Estimates, from a fitted model

# ML-estimated E_g [electron volts]; ML-estimated thermal conductivity [W/(m K)]; ML-estimated high-frequency dielectric constant; ML-estimated enthalpy of formation from the elements [eV/atom]
BaCdSe$_2$ (Pmc2$_1$), 2.26 0.87 5.9 -1.50
Cs2SeBr6, 2.19 0.498 4.6 -1.08
SrLa2Se3.8S0.2, 2.27 1.10 7.2 -2.30
Cs$_2$Rb$_2$HgSe$_4$HO$_{0.5}$, 1.81 0.349 4.1 -0.96
Bi$_6$TeI$_3$BrO$_{10}$, 2.20 0.64 6.1 -1.14
LaAgTe$_2$, 1.18 0.90 10 -1.18
Ga$_{0.9}$In$_{0.1}$Te, 1.43 2.59 9 -0.49
BaAg$_2$SiS$_4$, 2.40 0.54 5.5 -1.06
PtNbS$_3$, 0.82 4.67 13 -0.83
SnP4 (P-1), 0.97 4.39 12 -0.08
SrTe$_3$, 0.64 2.01 12 -0.95
Sc$_2$ZrO$_{3.5}$Se$_{1.5}$, 2.36 4.14 6.1 -3.28
YZnAsO$_{0.9}$S$_{0.1}$, 1.87 2.60 9 -1.95
Ti$_{0.93}$Mn$_{0.07}$O$_2$, 3.00 5.8 6.2 -3.18
KMn$_{0.25}$Fe$_{0.75}$Sb, 0.41 3.12 10 -0.32
YFe$_3$B$_4$O$_{12}$, 2.62 6.4 4.0 -2.47
MnHgSI, 2.27 0.89 6.1 -0.59
W$_{0.25}$Ta$_{0.75}$IrSn, 1.49 5.6 15 -0.46
CrZnSb$_2$O$_7$, 2.64 5.2 4.2 -1.85
CrNi$_{0.7}$Cu$_{0.3}$O$_4$, 1.47 3.28 4.7 -1.53
Y$_3$Co$_{0.99}$Ni$_{0.01}$GaSe$_7$, 1.23 1.12 7.2 -1.51
KSmTe$_2$, 2.19 1.81 6.1 -1.60
Ca$_4$K$_9$Ge$_2$N$_7$, 1.60 1.78 4.4 -0.46
Au$_3$Co(CN)$_6$, 3.37 2.65 4.1 0.41
Br$_6$Rb$_{1.2}$SeTl$_{0.8}$, 2.17 0.402 4.7 -0.81
Cd3I2Cl4, 4.51 0.91 3.9 -1.12
Nb$_{11}$(CuO$_6$)$_5$, 1.79 2.33 6.3 -2.45
LiAg$_3$TiTe$_4$, 1.36 0.76 7.1 -0.48
CsSn$_{0.7}$Ge$_{0.3}$Br$_3$, 1.90 0.418 5.2 -1.35
LiCa$_2$BeCd$_4$As$_5$, 0.94 1.54 11 -0.62
CdCr2Se3.88Te0.12, 1.23 2.73 8 -0.73
Zn$_{0.6}$Mg$_{0.4}$WO$_4$ (P2/c), 3.97 3.03 4.4 -2.32